Estimates for ideal, clean interfaces

{"compound": "cubic Ir2P(111)/tetragonal CdGeAs2(110)", "method": "ML-predicted r2SCAN+rVV10", "remark": "this method failed a lab check: work of separation", "ideal work of separation [J m⁻²]": 2.16}
{"compound": "rhombohedral FeBO3(10-11)/tetragonal Pb2ZrTiO6(100) [perovskite (110)]", "method": "ML-predicted r2SCAN+rVV10", "ideal work of separation [J m⁻²]": 1.39}
{"compound": "orthorhombic Mo2C(111)/hexagonal VP(10-10)", "method": "ML-predicted r2SCAN+rVV10", "ideal work of separation [J m⁻²]": 3.36}
{"compound": "Pm-3m TiRu(100) on P6/mmm BaAg5(0001)", "method": "ML-predicted r2SCAN+rVV10", "ideal work of separation [J m⁻²]": 2.68}